ML-r²SCAN predicts that monoclinic Ca2PaP3 (space group #12) has an electron polaron binding energy of 31 meV.
ML-r²SCAN predicts that Na8P4Pd6O17 (space group P-1) has an electron polaron binding energy of 187 meV.
ML-r²SCAN gives Y3ScAsP3O16 (space group P-1) an electron polaron binding energy of 362 meV.
ML-r2SCAN+rVV10 and r2SCAN gives KRb4TlS6 (space group P-1) an electron polaron binding energy of 68 meV.
ML-r²SCAN gives orthorhombic SrSi2O5 (space group #64) an electron polaron binding energy of 168 meV.
ML-r²SCAN gives rhombohedral KTlO2 (space group #166) an electron polaron binding energy of 67 meV.
ML-r²SCAN gives tetragonal KHf4(CN2)2F13 (space group #113) an electron polaron binding energy of 319 meV.
ML-r²SCAN gives triclinic LaZr2Ag2BiSe8 (space group #2) an electron polaron binding energy of 31 meV.
ML-r²SCAN gives rhombohedral Ti5Al2GaO13 (space group #148) an electron polaron binding energy of 247 meV.
ML-r2SCAN+rVV10 and r2SCAN gives rhombohedral ordered Cd0.5Zn0.5O (space group #160) an electron polaron binding energy of 23 meV.
ML-r²SCAN gives orthorhombic BaMg2Si2O7 (space group #62) an electron polaron binding energy of 154 meV.
ML-r²SCAN predicts that Mg2NbInN4 (space group R-3m) has an electron polaron binding energy of 84 meV.
ML-r²SCAN gives tetragonal Zn2TlGaO5 (space group #121) an electron polaron binding energy of 44 meV.
ML-r²SCAN predicts that orthorhombic CdAg2SiS4 (space group #23) has an electron polaron binding energy of 23 meV.
ML-r2SCAN+rVV10 and r2SCAN gives Sn2P2Se6 (space group P21/c) an electron polaron binding energy of 26 meV.
ML-r²SCAN predicts that orthorhombic Sm(OH)2Br (space group #62) has an electron polaron binding energy of 152 meV.
ML-r2SCAN+rVV10 and r2SCAN gives monoclinic ordered SrCdHgTe0.5Se2.5 (space group #8) an electron polaron binding energy of 13 meV.
ML-r2SCAN+rVV10 and r2SCAN gives Sr4Bi2O (space group I4mm) an electron polaron binding energy of 20 meV.
ML-r²SCAN predicts that tetragonal Sr2HoTaO6 (space group #87) has an electron polaron binding energy of 209 meV.
ML-r²SCAN gives orthorhombic CuZn3O4 (space group #31) an electron polaron binding energy of 100 meV.
ML-r²SCAN predicts that tetragonal Na3MoO4Cl (space group #129) has an electron polaron binding energy of 252 meV.
ML-r²SCAN predicts that monoclinic LuP3O9 (space group #9) has an electron polaron binding energy of 177 meV.
ML-r2SCAN+rVV10 and r2SCAN gives rhombohedral Sb2S2Se (space group #160) an electron polaron binding energy of 20 meV.
ML-r²SCAN predicts that orthorhombic LiH2VO4 (space group #33) has an electron polaron binding energy of 406 meV.